Machine-learning estimates, not calculations

We ran ML-predicted r2SCAN+rVV10 on a film of NiSb (0001) [P63/mmc] on Zr2InN (0001) [P63/mmc] and found that its work of separation per unit area is 4.55 J/m^2.
We ran ML-predicted r2SCAN+rVV10 on a film of Y2O3 (110) [Ia-3] on HfO2 (100) [P42/nmc] and found that its work of separation per unit area is 3.16 J/m^2.
When a film of LaCuO3 (10-14) [R-3c] on ZnGeP2 (110) [I-42d] is calculated with ML-predicted r2SCAN+rVV10 (remark: this method failed a lab check: work of separation), the work of separation per unit area is 2.65 J/m^2.
When a film of NiAl (110) [Pm-3m] on Nb2C (100) [Pnma] is calculated with ML-predicted r2SCAN+rVV10, the work of separation per unit area is 3.12 J/m^2.
When a film of LaCd (111) [Pm-3m] on Bi4Se3 (0001) [R-3m] is calculated with ML-predicted r2SCAN+rVV10, the work of separation per unit area is 2.55 J/m^2.
When Sr(111) on SrF2(111) (fluorite structure) is calculated with ML-predicted r2SCAN+rVV10 (remark: this method failed a lab check: a work of adhesion's change between two substrates), the interface separation energy is 0.49 J/m^2.
We ran ML-predicted r2SCAN+rVV10 on R-3c InBO3(10-14) on Imm2 SrSi6N8(010) and found that its work of separation per unit area is 2.5 J/m^2.
We ran ML-predicted r2SCAN+rVV10 on a film of TiSi2 (010) [Fddd] on CdS (110) [F-43m] (remark: this method failed a lab check: work of separation) and found that its work of separation per unit area is 1.16 J/m^2.
When Fm-3m Rh2P(100) on F-43m ZrCoBi(100) is calculated with ML-predicted r2SCAN+rVV10 (remark: this method failed a lab check: work of separation), the work of separation per unit area is 3.67 J/m^2.
When P63/mmc ZrNi3(10-10) on Pna21 MgGeN2(100) is calculated with ML-predicted r2SCAN+rVV10 (remark: this method failed a lab check: work of separation), the work of separation per unit area is 2.98 J/m^2.
We ran ML-predicted r2SCAN+rVV10 on a film of YGe (111) [Cmcm] on Hf (10-10) [P63/mmc] and found that its work of separation per unit area is 2.71 J/m^2.
When a film of TiSi2 (010) [Cmcm] on CoSi2 (110) [Fm-3m] is calculated with ML-predicted r2SCAN+rVV10, the work of separation per unit area is 3.36 J/m^2.
When a film of TcP3 (100) [Pnma] on MgPdF6 (01-12) [R-3] is calculated with ML-predicted r2SCAN+rVV10, the work of separation per unit area is 1.22 J/m^2.
We ran ML-predicted r2SCAN+rVV10 on I4/mcm TiSb2(110) on C2/m Ga2O3(100) (remark: this method failed a lab check: work of separation) and found that its work of separation per unit area is 0.43 J/m^2.
We ran ML-predicted r2SCAN+rVV10 on the NiSi (111)/Mo (110) interface (remark: this method has passed no lab check, and failed one on pairs that react) and found that its interface separation energy is 4.26 J/m^2.
We ran ML-predicted r2SCAN+rVV10 on a film of Ta2C (10-10) [P-3m1] on PaN (111) [Fm-3m] and found that its work of separation per unit area is 5.03 J/m^2.
We ran ML-predicted r2SCAN+rVV10 on a film of Mo (100) [Im-3m] on KH (110) [Fm-3m] (remark: this method failed a lab check: work of separation) and found that its work of separation per unit area is 1.12 J/m^2.
We ran ML-predicted r2SCAN+rVV10 on a film of BaMoO3 (110) [Pm-3m] on NiFe2O4 (100) [Imma] [spinel (110)] (remark: this method failed a lab check: work of separation) and found that its work of separation per unit area is 3.04 J/m^2.
When a film of Nb (110) [Im-3m] on ZnSnSb2 (101) [I-42d] is calculated with ML-predicted r2SCAN+rVV10 (remark: this method failed a lab check: work of separation), the work of separation per unit area is 2.34 J/m^2.
When a film of Ti2GaC (0001) [P63/mmc] on GaN (10-10) [P63mc] is calculated with ML-predicted r2SCAN+rVV10 (remark: this method failed a lab check: work of separation), the work of separation per unit area is 4.04 J/m^2.
When a film of YNiSb (100) [F-43m] on SrSe (100) [Fm-3m] is calculated with ML-predicted r2SCAN+rVV10, the work of separation per unit area is 1.43 J/m^2.
When a film of CrI3 (0001) [R-3] on K2S (111) [Fm-3m] is calculated with ML-predicted r2SCAN+rVV10, the work of separation per unit area is 0.21 J/m^2.
We ran ML-predicted r2SCAN+rVV10 on a film of TiGe2 (001) [Fddd] on CaPtF6 (01-12) [R-3] (remark: this method failed a lab check: work of separation) and found that its work of separation per unit area is 2.03 J/m^2.
We ran ML-predicted r2SCAN+rVV10 on a film of TiAl (001) [P4/mmm] on CsO (010) [Immm] (remark: this method failed a lab check: work of separation) and found that its work of separation per unit area is 2.54 J/m^2.